Surrogate-model predictions (not calculations)

With ML-r2SCAN, we obtain for V₅CoRu₆ in Cmmm, no. 65 a compression modulus of 258 GPa.
With ML-r2SCAN+rVV10 with HSE06 band edges, we obtain for P-3m1 Pd3P2S8(0001) on I-42d CuGaSe2(101) an E_v(film) - E_v(substrate) of -1.60 eV.
Calculations on TiPdAs in Pnma with ML-r2SCAN yield a compression modulus of 157 GPa.
Calculations on the interface of Si with SiGe (Ge fraction 0.0625) grown on Si₀.₈₄₃₇₅Ge₀.₁₅₆₂₅(110) with ML-HSE06 + SOC (remark: this method failed a lab check) yield an E_c(second layer) - E_c(first layer) of 0.03 eV.
Calculations on ML ZrNCl supported on IrTe₂ with ML-r2SCAN+rVV10 with HSE06 band edges (remark: this method failed a lab check) yield an n-SBH of 0.45 eV.
Calculations on Ti4GeB4N in R3m with ML-r2SCAN yield an estimated band gap of 0.00 eV.
Calculations on a S vacancy (V_S) in InAsS₄ in I-4, no. 82 (in the growth limit that most favours this defect) with ML-r2SCAN+rVV10 with HSE06 band edges (remark: further charges may be stable) yield a midgap formation energy of 1.07 eV.
Calculations on Sr2Co4AsP3 in Amm2 with ML-r2SCAN yield an E_form of -0.76 eV atom⁻¹.
Calculations on CaBeSi₄PbO₁₂ in P2₁/m, no. 11 with ML-r2SCAN yield a static relative permittivity of 8.3.
Calculations on non-crystalline Ge₀.₆₇Y₀.₃₃O₁.₈₃ with ML-r2SCAN (remark: a learned potential made the glass) yield a formation energy of -2.60 eV atom⁻¹.
With ML-r2SCAN, we obtain for La7Gd4AlAg4 in Fm-3m a shear modulus of 18.1 GPa.
Calculations on BeAuF₇ in P3, no. 143 with ML-r2SCAN+rVV10 yield an effective mass of holes of 11.6 m_e.